# A fitted model's guesses (not first-principles results)

When Pb2O3(100) on AlSb(100) is calculated with ML-r²SCAN+rVV10 with HSE06 band edges, the valence band discontinuity ΔE_v (positive if higher in Pb2O3) is -1.19 eV. When BaAgSb(10-12) on SrTiO3(110) is calculated with ML-r²SCAN+rVV10 with HSE06 band edges, the valence band discontinuity ΔE_v (positive if higher in BaAgSb) is 3.45 eV. We ran ML-r²SCAN+rVV10 with HSE06 band edges on MgI2(0001) on Ge2Sb2Te5(0001), coincidence cell 2 and found that its valence band discontinuity ΔE_v (positive if higher in MgI2) is -2.18 eV. We ran ML-r²SCAN+rVV10 with HSE06 band edges on P212121 GeF2(011) on R-3m CdCN2(11-20) and found that its valence band discontinuity ΔE_v (positive if higher in GeF2) is -1.03 eV. When CsAu(110) on orthorhombic BaTiO3(010) is calculated with ML-r²SCAN+rVV10 with HSE06 band edges, the valence band discontinuity ΔE_v (positive if higher in CsAu) is 2.38 eV. We ran ML-r²SCAN+rVV10 with HSE06 band edges on P212121 Ag2GeO3(001) on Pnma Sr2Si(100) and found that its valence band discontinuity ΔE_v (positive if higher in Ag2GeO3) is -1.18 eV. When orthorhombic BaTiO3(010) on tetragonal BaTiO3(110) is calculated with ML-r²SCAN+rVV10 with HSE06 band edges, the valence band discontinuity ΔE_v (positive if higher in the film) is -0.12 eV. When R-3m RbNdSe2(0001) on P63/mmc MoS2(0001) is calculated with ML-r²SCAN+rVV10 with HSE06 band edges (remark: 4f levels left out), the valence band discontinuity ΔE_v (positive if higher in RbNdSe2) is 1.09 eV. When RbYS2(10-11) on Ba2HfS4(001) is calculated with ML-r²SCAN+rVV10 with HSE06 band edges, the valence band discontinuity ΔE_v (positive if higher in RbYS2) is -0.54 eV. We ran ML-r²SCAN+rVV10 with HSE06 band edges on InSe(0001) (P63/mmc) on Ca4P2O(110) and found that its valence band discontinuity ΔE_v (positive if higher in InSe) is -1.22 eV. We ran ML-r²SCAN+rVV10 with HSE06 band edges on P-43m Cu3VS4(100) on P-4m2 InGaAs2(001) [zincblende (100)] and found that its valence band discontinuity ΔE_v (positive if higher in Cu3VS4) is -1.37 eV. When C2/m As2Te3(001) on P4/nmm BaHfN2(001) is calculated with ML-r²SCAN+rVV10 with HSE06 band edges, the valence band discontinuity ΔE_v (positive if higher in As2Te3) is 0.06 eV. We ran ML-r²SCAN+rVV10 with HSE06 band edges on P3121 Se(10-10) on I-42d CuInS2(101) and found that its valence band discontinuity ΔE_v (positive if higher in Se) is 0.01 eV. We ran ML-r²SCAN+rVV10 with HSE06 band edges on Ba2ZnBi2(010) on YNiSb(110) and found that its valence band discontinuity ΔE_v (positive if higher in Ba2ZnBi2) is 0.06 eV. We ran ML-r²SCAN+rVV10 with HSE06 band edges on P-3m1 HfSe2(0001) on Pm-3m BaSnO3(100) and found that its valence band discontinuity ΔE_v (positive if higher in HfSe2) is 0.58 eV. When GaP(110) on Ca3SiO(100) is calculated with ML-r²SCAN+rVV10 with HSE06 band edges, the valence band discontinuity ΔE_v (positive if higher in GaP) is -1.07 eV.